Properties predicted by machine learning (not simulated directly):

We ran ML-r²SCAN+rVV10 with HSE06 band edges on Fm-3m ErSb(100) on Pmc21 InGaN2(010) [wurtzite (10-10)] (remark: this method failed a lab check; 4f levels left out) and found that its electron barrier is 0.04 eV. When Sc2Ta (1 0 0) (C2/m) is calculated with ML-r2SCAN, the surface energy is 1.40 J/m2. When ScTaPd2 (0 1 4) (Pnma) is calculated with ML-r2SCAN, the work function is 4.02 eV. We ran ML-r²SCAN+rVV10 on the cubic PbTiO3(110)/wurtz-stannite AgCd2GaS4(100) interface (remark: this method failed a lab check) and found that its work of separation is 0.95 J/m². We ran ML-HSE06 on KNdSe2 (R-3m) (remark: 4f levels left out) and found that its estimated band gap is 2.65 eV. We ran ML-r²SCAN, quasi-harmonic to first order on Ca10Si3Sb3 (P-62m) and found that its mean linear thermal expansion at 300 K by r2SCAN is 14.8 10⁻⁶/K. We ran ML-r2SCAN on V4OsC4 (0 0 1) (I4/m) and found that its surface energy is 1.75 J/m2. When the Co(0001)–single-layer WSSe (S side down) interface is calculated with ML-r²SCAN+rVV10, the unrelaxed work of separation is 1.12 J/m². When the rock-salt HoS(100)/tetragonal AlInAs2(100) [zincblende (110)] interface is calculated with ML-r²SCAN+rVV10 (remark: this method failed a lab check), the work of separation is 1.18 J/m². When Na4MnNp3O12 (C2) is calculated with ML-r2SCAN, the mean electron mass is 5.7 m_e. When Fe2IrSi (0 0 1) (P4mm) is calculated with ML-r2SCAN, the work function is 4.63 eV. When NiF2 (1 1 0) (P4_2/mnm) is calculated with ML-r2SCAN, the ionization energy is 7.31 eV. We ran ML-r2SCAN on amorphous Fe71Li16P13 (remark: a learned potential made the glass) and found that its density is 6.12 g/cm³. We ran ML-r²SCAN+rVV10 with HSE06 band edges on Al(001) in contact with SnO(001) and found that its electron barrier is -0.22 eV. We ran ML-r2SCAN on Mg2Np4GeB3 (P4/mmm) and found that its estimated band gap is 0.00 eV. We ran ML-r2SCAN on the Rh3Pt/HfO2 interface (remark: a learned potential made the glass) and found that its unrelaxed work of separation is 1.66 J/m². When Pd4Ge3 (P-3) is calculated with ML-r2SCAN, the estimated band gap is 0.00 eV. When TiAl(101) in contact with MgCO3(10−14) is calculated with ML-r²SCAN+rVV10 (remark: this method failed a lab check), the work of separation is 0.64 J/m². When Y6C2IS3 (P1) is calculated with ML-r2SCAN, the plasma frequency is 2.77 eV. When GdCuAs2 (P63/mmc) is calculated with ML-r2SCAN, the shear modulus is 42.3 GPa. We ran ML-r²SCAN+rVV10 on Hf3SeS5 (P31m) and found that its estimated band gap is 1.19 eV. When Al(111) on GaPO4(01−12) (berlinite structure) is calculated with ML-r²SCAN+rVV10 with HSE06 band edges, the electron barrier is 1.97 eV. When Zr2Mg3Ni2 (C2/m) is calculated with ML-r2SCAN, the energy of formation is -0.19 eV/atom. We ran ML-r²SCAN+rVV10 on C24H14F12P4O8Rh2 (P-1) and found that its hole mass is 8.7 m_e.